formula & symmetry & system & theory & remark & result \\
\hline
SnNbTiHf & P4mm, tetragonal & - & ML-r2SCAN meta-GGA & - & plasma frequency 3.56 eV \\
La2O3–SiO2–HfO2–TiO2 glass (60 mol% La2O3, 22.4 mol% SiO2, 12.8 mol% HfO2, 4.8 mol% TiO2) & - & - & ML-r2SCAN+rVV10 & a learned potential made the glass & Young's modulus 83 GPa \\
Rb4Si5O12 & P-4 & - & ML-r2SCAN+rVV10 & - & electron effective mass 0.50 electron masses \\
BiPd5Sb & P4/mmm, tetragonal & - & ML-r2SCAN meta-GGA & - & formation energy -0.32 eV per atom \\
Pb (111)/rutile-structured TiO2 (100) & - & - & ML-r2SCAN+rVV10 with HSE06 band edges & - & electron barrier 0.31 eV \\
HfIr3/β-Ga2O3 (001) stack & - & - & ML-r2SCAN meta-GGA & - & interface energy 0.98 J/m² \\
tellurium in titanium at 550 K & - & - & ML-r2SCAN meta-GGA & - & free energy of segregation to grain boundaries -0.45 eV \\
PbScAlS4 & C2/m & - & an ML model of an optimally tuned hybrid with spin-orbit coupling & - & predicted band gap 2.67 eV \\
W4Pr2O15 & P21/c, monoclinic & at 300 K & ML-r2SCAN meta-GGA & - & isotopically pure lattice thermal conductivity 1.04 W/(m K) \\
BeSiAsN & Cc, monoclinic & V_{As} center & ML-r2SCAN with HSE06 band edges & further charges may be stable & transition level above valence band (0/-1) 1.87 eV \\
Cmcm Fe3Al2Si4(001) on Pm-3m ScF3(100), fit 2 & - & - & ML-r2SCAN+rVV10 & this method failed a lab check & work of separation 0.95 J/m² \\
TiCa5O6 & P-3m1, trigonal & - & ML-HSE06 hybrid DFT & - & predicted band gap 1.50 eV \\
Hf0.53Al0.47O1.49N0.18 glass & - & - & ML-r2SCAN+rVV10 & a learned potential made the glass & density 7.14 g/cm³ \\
SnAl2ZnP4 & I-4, tetragonal & - & ML-r2SCAN meta-GGA & - & electronic permittivity 8.8 \\
PaAlPb2O6 & R3, rhombohedral & - & ML-r2SCAN meta-GGA & - & electron effective mass 11.3 electron masses \\
CaMg3(CO3)4 & R32 & Al on Mg's site & ML-r2SCAN with HSE06 band edges & further charges may be stable & transition level above valence band (+1/0) 5.75 eV \\
Sc4Ra3O9 & R-3m, rhombohedral & V_{O} center, in the growth that favours it most & ML-r2SCAN with HSE06 band edges & further charges may be stable & formation energy with Fermi level in mid gap -1.28 eV \\
MgSnBi2 & I-42d & (213) surface & ML-r2SCAN+rVV10 & - & surface energy 0.51 J/m² \\
TiO2 (101) [I41/amd] on a RbBr (100) [Fm-3m] substrate & - & - & ML-r2SCAN+rVV10 with HSE06 band edges & - & valence offset (film less substrate) -1.23 eV \\
BaSbSe2F & Pmn21, orthorhombic & - & ML-r2SCAN+rVV10 & - & electron effective mass 0.30 electron masses \\
Ag3Pd2Co3 & F-43m, cubic & - & ML-r2SCAN meta-GGA & - & bulk modulus 145 GPa \\
Rb10O3Cl4 & I4/mmm, tetragonal & - & ML-HSE06 hybrid DFT & - & predicted band gap 1.81 eV \\
ZrRu2 on BAs(001) & - & - & ML-r2SCAN meta-GGA & - & interface energy 0.62 J/m² \\
Ta (110)/OsO2 (110) & - & - & ML-r2SCAN+rVV10 & this method failed a lab check & work of separation 4.87 J/m² \\
Al (111)/Sn-terminated SrSnO3 (010) & - & - & ML-r2SCAN+rVV10 with HSE06 band edges & - & electron barrier 0.19 eV \\
Tl (0001)/WO3 (−101) & - & - & ML-r2SCAN+rVV10 with HSE06 band edges & - & electron barrier 0.07 eV \\
Ba3Li8Ca2BiSb5 & Immm & - & ML-r2SCAN+rVV10 & - & predicted band gap 0.74 eV \\
SnMnO4 & I41md, tetragonal & - & ML-r2SCAN meta-GGA & - & predicted band gap 1.16 eV \\
TlTh2As3S12 & C2/c, monoclinic & - & ML-r2SCAN meta-GGA & - & bulk modulus 23.9 GPa \\
Sr5V3O13 & P-6 & - & ML-r2SCAN+rVV10 & - & formation energy -3.07 eV per atom \\
Cu3Au(111) on YPO4(100) (zircon structure) & - & - & ML-r2SCAN+rVV10 & this method failed a lab check & work of separation 0.71 J/m² \\
Cu2CdGeTe4 (001) [I-42m] covered by Be (0001) [P63/mmc] & - & - & ML-r2SCAN+rVV10 & this method failed a lab check & work of separation 0.73 J/m² \\